Machine-learning estimates, not calculations

At the surrogate hybrid DFT (HSE06) level, a W–Ga defect pair (W_Mo–Ga_Mo) in 2H-MoS₂ in P6₃/mmc, no. 194 shows a complex binding energy (Ga_Mo (q = -1) + W_Mo (q = 0) ⇌ (Ga_Mo-W_Mo) (q = -1), positive means attraction) of -0.12 eV.
At the estimated hybrid DFT (HSE06) level, a Te–La defect pair (Te_O–La_Ce) in ceria (CeO₂) in Fm-3m, no. 225 (remark: shallow levels aren't counted) shows an E_CBM - E(1+/1-) of 1.84 eV.
At the estimated hybrid DFT (HSE06) level, a Na–Mg defect pair (Na_Si–Mg_Si) in alpha-quartz O₂Si in P3₂21, no. 154 (remark: shallow levels aren't counted) shows an E(1-/2-) - E_VBM of 3.97 eV.
According to surrogate hybrid DFT (HSE06), Fe on Al's site next to a vacancy of Al in alpha-Al2O3 in R-3c (remark: shallow levels aren't counted) has an E(3-/4-) - E_VBM of 5.61 eV.
According to ML-estimated hybrid DFT (HSE06), Cd on Hf's site next to Lu on Zr's site in HfZrO4 in Pc (an ordered alloy) has a complex binding energy (Cd_Hf (q = 0) + Lu_Zr (q = -1) ⇌ (Cd_Hf-Lu_Zr) (q = -1), positive means attraction) of 0.42 eV.
According to estimated hybrid DFT (HSE06), a Ge-vacancy complex (V_Si–Ge_Si) in diamond cubic Si in Fd-3m, no. 227 has a complex binding energy (Ge_Si (q = 0) + V_Si (q = 0) ⇌ (Ge_Si-V_Si) (q = 0), positive means attraction) of 0.43 eV.
According to ML-hybrid DFT (HSE06), a W–F defect pair (W_Ga–F_O) in beta-Ga₂O₃ in C2/m, no. 12 (remark: shallow levels aren't counted) has an E(4+/3+) - E_VBM of 1.4 eV.
At the ML-hybrid DFT (HSE06) level, Cl on C's site next to F on C's site in 4H-SiC in P63mc shows a complex binding energy (Cl_C (q = +2) + F_C (q = +1) ⇌ (Cl_C-F_C) (q = +3), positive means attraction) of 0.51 eV.
According to ML-estimated hybrid DFT (HSE06), a Te–N defect pair (Te_C–N_C) in cubic diamond (C) has a complex binding energy (neutral defects, positive means attraction) of 2.58 eV.
At the ML-DFT (r2SCAN) level, Cr migration by the interstitial mechanism in ZnO in P63mc (wurtzite, charge 0) shows a migration barrier of 0.89 eV.
At the ML-estimated DFT (r2SCAN) level, Cr migration by the interstitial mechanism in CaF2 in Fm-3m (fluorite-type, charge +1) shows a migration barrier of 1.72 eV.
According to ML-estimated hybrid DFT (HSE06), Nb on Ga's site next to Se on As's site in zinc-blende GaAs in F-43m has a complex binding energy (Nb_Ga (q = 0) + Se_As (q = +1) ⇌ (Nb_Ga-Se_As) (q = +1), positive means attraction) of 0.34 eV.
According to ML-estimated hybrid DFT (HSE06), interstitial Co next to interstitial Ga in wurtzite GaN in P63mc (remark: shallow levels aren't counted) has an E(1+/0) - E_VBM of 2.98 eV.
At the surrogate DFT (r2SCAN) level, S migration by the interstitial mechanism in LaAlO3 in R-3c (rhombohedral, charge 0) shows a migration barrier of 1.15 eV.
According to ML-hybrid DFT (HSE06), a vacancy–Ba defect pair (V_Hf–Ba_Hf) in ferroelectric orthorhombic HfO₂ has a complex binding energy (Fermi energy at mid-gap, positive means attraction) of -0.35 eV.
According to ML-hybrid DFT (HSE06), a Br–As defect pair (Br_Sb–As_Sb) in zincblende GaSb in F-43m, no. 216 has a complex binding energy (Fermi energy at the conduction band edge, positive means attraction) of 0.17 eV.
At the surrogate DFT (r2SCAN) level, V_Ti-mediated C_Ti diffusion in rocksalt NTi shows a migration barrier of 3.38 eV.
According to ML-predicted hybrid DFT (HSE06), a K–As defect pair (Kᵢ–As_B) in c-AsB has a complex binding energy (As_B (q = +2) + Kᵢ (q = +1) ⇌ (As_B-Kᵢ) (q = +3), positive means attraction) of -0.94 eV.
According to ML-predicted hybrid DFT (HSE06), Ag on B's site next to In on B's site in h-BN in P63/mmc has a complex binding energy (Ag_B (q = +1) + In_B (q = 0) ⇌ (Ag_B-In_B) (q = +1), positive means attraction) of 0.96 eV.
At the ML-hybrid DFT (HSE06) level, a Sn–Ga defect pair (Sn_Mg–Ga_Mg) in rocksalt MgO (remark: shallow levels aren't counted) shows an E(1+/1-) - E_VBM of 5.56 eV.
At the estimated hybrid DFT (HSE06) level, a Mn–Ag defect pair (Mn_Ge–Ag_Ge) in alpha-quartz GeO₂ shows a complex binding energy (Ag_Ge (q = -1) + Mn_Ge (q = 0) ⇌ (Ag_Ge-Mn_Ge) (q = -1), positive means attraction) of 1.36 eV.
At the estimated hybrid DFT (HSE06) level, Ca on Zn's site next to Sc on Ga's site in InGaZnO4 in P2/m (an ordered alloy) shows a complex binding energy (neutral defects, positive means attraction) of 0.02 eV.
According to estimated hybrid DFT (HSE06), a B–Al defect pair (B_Zr–Al_Zr) in O₄SiZr in I4₁/amd, no. 141 has a complex binding energy (Al_Zr (q = -1) + B_Zr (q = -2) ⇌ (Al_Zr-B_Zr) (q = -3), positive means attraction) of -0.3 eV.
According to surrogate hybrid DFT (HSE06), Zn on Ge's site next to interstitial N in diamond-cubic Ge in Fd-3m has a complex binding energy (neutral defects, positive means attraction) of 1.35 eV.
At the ML-predicted hybrid DFT (HSE06) level, a Cr–Se defect pair (Crᵢ–Se_P) in cubic GaP (remark: shallow levels aren't counted) shows an E(2+/1+) - E_VBM of 0.83 eV.
At the ML-predicted hybrid DFT (HSE06) level, a H–La defect pair (Hᵢ–La_Cd) in cubic CdTe shows a complex binding energy (neutral defects, positive means attraction) of 0.98 eV.
At the ML-hybrid DFT (HSE06) level, Be on Zr's site next to Ge on Zr's site in monoclinic ZrO2 in P21/c (remark: shallow levels aren't counted) shows an E(1+/0) - E_VBM of 0.77 eV.
At the ML-predicted hybrid DFT (HSE06) level, a Na–P defect pair (Naᵢ–P_O) in bixbyite In₂O₃ in Ia-3, no. 206 shows a complex binding energy (Fermi energy at mid-gap, positive means attraction) of -1.02 eV.
According to ML-predicted hybrid DFT (HSE06), Ca on Ge's site next to Sn on Ge's site in zinc-blende SiGe in F-43m (an ordered alloy) has a complex binding energy (Ca_Ge (q = +1) + Sn_Ge (q = 0) ⇌ (Ca_Ge-Sn_Ge) (q = +1), positive means attraction) of 0.22 eV.
According to ML-hybrid DFT (HSE06), a Ga–C defect pair (Ga_P–C_P) in zincblende InP (remark: shallow levels aren't counted) has an E(0/1-) - E_VBM of 0.83 eV.
At the ML-predicted hybrid DFT (HSE06) level, an Y–O defect pair (Y_Al–O_N) in wurtzite AlN shows a complex binding energy (O_N (q = -1) + Y_Al (q = 0) ⇌ (O_N-Y_Al) (q = -1), positive means attraction) of 0.95 eV.
At the ML-predicted hybrid DFT (HSE06) level, Mg on W's site next to interstitial Cu in 2H-WS2 in P63/mmc shows a complex binding energy (Mg_W (q = -1) + Cuᵢ (q = +1) ⇌ (Mg_W-Cuᵢ) (q = 0), positive means attraction) of 1.07 eV.